Output of a DFT surrogate for materials that may not exist (not first-principles results)

| crystal | space group | method | r2SCAN band gap with spin-orbit coupling [eV] |
|---|---|---|---|
| LiAl(NH2)4 | P21/c | ML-r2SCAN with spin–orbit coupling | 4.05 |
| MgHg7Se8 | F-43m | ML-r2SCAN with spin–orbit coupling | 0.00 |
| Sr6BiAs2P | P2_1/c, monoclinic | ML-r2SCAN with spin–orbit coupling | 0.93 |
| SrZnS2 | Cmc21 | ML-r2SCAN with spin–orbit coupling | 2.45 |
| gadolinium bismuth oxide GdBi3O6 | Pnna, orthorhombic | ML-r2SCAN with spin–orbit coupling | 2.32 |
| indium tin fluoride InSnF7 | P2_1/c, monoclinic | ML-r2SCAN with spin–orbit coupling | 4.33 |
| barium gallium rhodium oxide Ba3GaRhO6 | R-3c, rhombohedral | ML-r2SCAN with spin–orbit coupling | 2.57 |
| cesium platinum hydride Cs3PtH5 | P4/mbm, tetragonal | ML-r2SCAN with spin–orbit coupling | 2.71 |
| K2Zr(PO4)2 | P-3 | ML-r2SCAN with spin–orbit coupling | 5.13 |
| lithium gold phosphide LiAuP2 | Cc, monoclinic | ML-r2SCAN with spin–orbit coupling | 0.40 |
| lanthanum yttrium selenide La3YSe6 | Cmc2_1, orthorhombic | ML-r2SCAN with spin–orbit coupling | 1.95 |
| RbHgICl2 | P21/m | ML-r2SCAN with spin–orbit coupling | 2.45 |
| Hg3ZrSe2Cl6 | P-3m1, trigonal | ML-r2SCAN with spin–orbit coupling | 3.01 |
| Co(NH3)6(SePbN)Cl2 | C2/m, monoclinic | ML-r2SCAN with spin–orbit coupling | 2.66 |
| Ge7H8O2Br | P-1, triclinic | ML-r2SCAN with spin–orbit coupling | 2.08 |
| Mg3Ga2B4S12 | P2_1, monoclinic | ML-r2SCAN with spin–orbit coupling | 3.04 |